Predictions of a model fitted to DFT for known or invented materials:

compound; theory; electron barrier [eV]
Nb (110) deposited on GeO2 (0001) (quartz structure); ML-r2SCAN+rVV10 with HSE06 band edges; 0.78
Pt (111) deposited on LaAlO3 (10−14) (rhombohedral perovskite structure); ML-r2SCAN+rVV10 with HSE06 band edges; 2.38
Bi(0001) on AlF3(11−20) (rhombohedral trifluoride structure); ML-r2SCAN+rVV10 with HSE06 band edges; 1.52
Pb (111) deposited on PbWO4 (101) (scheelite structure); ML-r2SCAN+rVV10 with HSE06 band edges; 1.77
Ag (111) deposited on Mg-ended KMgF3 (001) (cubic perovskite structure); ML-r2SCAN+rVV10 with HSE06 band edges; 4.71
Ir (001) deposited on SnO2-ended BaSnO3 (001) (cubic perovskite structure); ML-r2SCAN+rVV10 with HSE06 band edges; 0.39
CuZn (110) deposited on NaCl (110) (rock salt structure); ML-r2SCAN+rVV10 with HSE06 band edges; 2.98
Cu (111) deposited on ZnAl2O4 (001) (spinel structure); ML-r2SCAN+rVV10 with HSE06 band edges; 2.64
Cu (001) deposited on LaOCl (001) (matlockite structure); ML-r2SCAN+rVV10 with HSE06 band edges; 1.57
Cu3Au (111) deposited on Y2Si2O7 (110) (thortveitite structure); ML-r2SCAN+rVV10 with HSE06 band edges; 2.74
Rh (001) deposited on YPO4 (100) (zircon structure); ML-r2SCAN+rVV10 with HSE06 band edges; 4.06
Al(111) on SrMoO4(001) (scheelite structure); ML-r2SCAN+rVV10 with HSE06 band edges; 0.58